Please note that all values here are machine-learned estimates of the indicated method's results, not actual calculations or measurements. Some random noise has been added.

Entry for the nearest-neighbour pair of Zr occupying one Ge site and a substitutional Ni atom in Ge: surrogate HSE06 association energy (energy released on pairing, with all species neutral) = 1.2 eV.
Surrogate r2SCAN+rVV10 | the Cr(110)/Fe2P-type Pd2Si(11-21) boundary decorated with 13.2 atoms of C per square nanometre (remark: this method has passed no lab check, and failed one on pairs that react) | relaxed work of adhesion | 1.2 J/m2
The surrogate r2SCAN result for the segregation energy (dopant energy at the best interface site minus that inside the semiconductor) of Se on a host lattice site at the interface that SiGe(001) forms with ScSi (CrB type) (remark: an idealized interface) is -3.2 eV.
We consider an extra Mn atom between lattice sites as a nearest neighbour of a single Nb atom replacing Si in hafnon, HfSiO4, for which the surrogate HSE06 neutral-state binding energy is about 0.4 eV.
For Sc(0001) on Si2N2O(110) (sinoite structure) with Cr at a dose of 3.0e14 cm^-2 where the two meet (remark: not checked against measurements), we find the surrogate r2SCAN relaxed work of separation (cost per unit area of detaching the film, with the impurity on the more favourable face) to be about 2.2 J/m2.
Surrogate r2SCAN puts the segregation energy (dopant energy at the best interface site minus that inside the semiconductor) for Rh on Ge(110) with the N interstitial at the interface (remark: an idealized interface) at about -1.4 eV.
Next is Mg on the Ge sublattice at the Ge(001) face beneath a layer of Ta5Si3 (relaxed from COD 1528331) (remark: an idealized interface), where surrogate r2SCAN puts the bulk-to-interface segregation energy at -2.35 eV.
At the surrogate r2SCAN level, the dopant segregation energy (best interface site relative to the semiconductor interior, negative if the interface is preferred) for Sn on the Si sublattice at the buried interface of LaGe-covered SiGe(110) (remark: an idealized interface) is -0.70 eV.
This section concerns an extra Zr atom between lattice sites directly beside the Li_Si substitutional defect in SiGe (F-43m), whose pair binding strength (energy by which the neutral pair lies below its separate neutral constituents) in surrogate HSE06 is 2.7 eV.
Method: surrogate r2SCAN; property: segregation energy (dopant energy at the best interface site minus that inside the semiconductor); structure: an interface between CaGe and Si(001) containing In on the Si sublattice (remark: an idealized interface); value: about -1.0 eV.
Result for the Ag(001)/TiN(110) (rock salt structure) stack with 2.6 atoms/nm² of B between the layers (remark: this method has passed no lab check, and failed one on pairs that react), surrogate r2SCAN+rVV10 level, film-substrate work of separation (including relaxation, with the impurity remaining on the surface where it is more stable): 1.9 J/m².
According to surrogate HSE06, the pairwise binding energy for the first-neighbour pair formed by the Bi-on-Ge substitution and an extra Pd atom between lattice sites in GeO2 (P3121) (remark: all defects neutral) equals 2.2 eV.
Note that the surrogate HSE06 total vacancy-dopant binding energy for a dopant-vacancy complex of composition Zn2N2V in Ge (remark: all defects neutral) is 5.4 eV.
In this work, the neutral-pair binding energy for the nearest-neighbour pair of the Ru_Si substitutional defect and a vacancy on the C sublattice in 4H-SiC at the surrogate HSE06 level is about 3.8 eV.
In the surrogate HSE06 description of a defect pair in Sc2O3 with the Sc_i defect next to one Be atom in place of a host Sc atom, the binding energy (separated minus paired, all defects neutral) is about 7.3 eV.
Question: For the P-on-S substitution and substitutional C on the S site in adjacent positions in the MoS2 (P63/mmc) lattice, what is the neutral binding energy (referenced to the two isolated neutral defects, positive if pairing is favoured) in surrogate HSE06? Answer: 1.1 eV.
For the separation energy per unit area (after relaxation, impurity kept on the side that minimizes the energy) for the Rh(001)/SiO2(0001) (quartz structure) interface with a sheet density of 9.7e14 H atoms per cm² (remark: this method failed a lab check: a work of adhesion's change between two substrates), the surrogate r2SCAN+rVV10 value is about 0.35 J/m².
We report the surrogate HSE06 pairwise binding energy for the nearest-neighbour pair of a single Mg atom replacing Ge and Li on the Ge sublattice in germanium (remark: all defects neutral) as about 1.9 eV.
